Surrogate-model predictions

Zr(10-10) on Nb2AlC(0001) / ML-r2SCAN+rVV10 / work of separation per unit area 4.25 J m-2
NaBr(100) on TlInTe2(110) / ML-r2SCAN+rVV10 / work of separation per unit area 0.24 J m-2
R-3m B(10-11) on Pnma BiF3(100) / ML-r2SCAN+rVV10 / work of separation per unit area 2.93 J m-2
Pt(111) on K3As(0001) / ML-r2SCAN+rVV10 (remark: this method failed a lab check: work of separation) / work of separation per unit area 1.12 J m-2
Imma BaAg2(112) on Pnma PtSi(100) / ML-r2SCAN+rVV10 / work of separation per unit area 2.12 J m-2
Ta2N(10-10) on AgYTe2(001) / ML-r2SCAN+rVV10 (remark: this method failed a lab check: work of separation) / work of separation per unit area 1.77 J m-2
CuFeO2(01-12) on CuRhO2(01-12) / ML-r2SCAN+rVV10 / work of separation per unit area 2.52 J m-2
Al(001) on Pb-terminated tetragonal perovskite-structured PbTiO3(100) / ML-r2SCAN+rVV10 (remark: this method failed a lab check: a work of adhesion's change between two substrates) / interface separation energy 0.68 J m-2
Co2AlSi2(0001) on hexagonal Co(10-11) / ML-r2SCAN+rVV10 / work of separation per unit area 3.87 J m-2
Co(0001) on CuAl2-structured Ni2B(101) / ML-r2SCAN+rVV10 (remark: this method has passed no lab check, and failed one on pairs that react) / interface separation energy 4.15 J m-2
P42/mnm TaO2(100) on Fm-3m Rb2O(100) / ML-r2SCAN+rVV10 (remark: this method failed a lab check: work of separation) / work of separation per unit area 0.55 J m-2
NiSi2(110) on Pd7Se2(001) / ML-r2SCAN+rVV10 / work of separation per unit area 2.61 J m-2
TiAl(101) on As2Te3(100) / ML-r2SCAN+rVV10 (remark: this method failed a lab check: work of separation) / work of separation per unit area 1.71 J m-2
c-BN(100) on TbN(100) / ML-r2SCAN+rVV10 / work of separation per unit area 4.76 J m-2
P4/mmm BaNb7O9(001) on P6/mmm ZrB2(10-11) / ML-r2SCAN+rVV10 / work of separation per unit area 1.82 J m-2
Hf(0001) on La-ended La2SiO5(010) (X1 oxyorthosilicate structure) / ML-r2SCAN+rVV10 (remark: this method failed a lab check: a work of adhesion's change between two substrates) / interface separation energy 1.86 J m-2
Ga(010) on WC-terminated ζ-Fe2N-structured W2C(110) / ML-r2SCAN+rVV10 (remark: this method has passed no lab check, and failed one on pairs that react) / interface separation energy 2.96 J m-2
Si(110) on NdRhO3(100) / ML-r2SCAN+rVV10 / work of separation per unit area 3.24 J m-2
Mo3Al2C(100) on Sr2NI(0001) / ML-r2SCAN+rVV10 (remark: this method failed a lab check: work of separation) / work of separation per unit area 0.56 J m-2
P63/mmc Be(0001) on Pm-3m AuZn(111) / ML-r2SCAN+rVV10 / work of separation per unit area 2.31 J m-2
PtSi(100) on Ti2C(111) / ML-r2SCAN+rVV10 / work of separation per unit area 4.53 J m-2
Pt2Si(101) on TiRe(110) / ML-r2SCAN+rVV10 / work of separation per unit area 4.08 J m-2
La(111) on TiO2(100) (rutile type) / ML-r2SCAN+rVV10 (remark: this method failed a lab check: a work of adhesion's change between two substrates) / interface separation energy 2.06 J m-2
P4/nmm ZrSiSe(001) on P6/mmm YGa2(0001) / ML-r2SCAN+rVV10 / work of separation per unit area 2 J m-2
Ni3Si(100) on bcc W(100) / ML-r2SCAN+rVV10 / work of separation per unit area 5.43 J m-2
Mo2C(010) on KInTe2(110) / ML-r2SCAN+rVV10 (remark: this method failed a lab check: work of separation) / work of separation per unit area 1.82 J m-2
Pb(110) on Zn(0001) / ML-r2SCAN+rVV10 / work of separation per unit area 0.94 J m-2
CdAs2(100) on BaAl2O4(0001) / ML-r2SCAN+rVV10 / work of separation per unit area 0.76 J m-2
P6/mmm LaCu2(0001) on Fdd2 Au2O3(110) / ML-r2SCAN+rVV10 (remark: this method failed a lab check: work of separation) / work of separation per unit area 6.46 J m-2
P-6m2 MoP(0001) on C2/m Pt3Si(110) / ML-r2SCAN+rVV10 / work of separation per unit area 4.98 J m-2
bcc W(100) on Mg2Si(111) / ML-r2SCAN+rVV10 (remark: this method failed a lab check: work of separation) / work of separation per unit area 3.23 J m-2
Ag(001) on lithiophosphate-structured Li3PO4(110) / ML-r2SCAN+rVV10 (remark: this method failed a lab check: a work of adhesion's change between two substrates) / interface separation energy 0.45 J m-2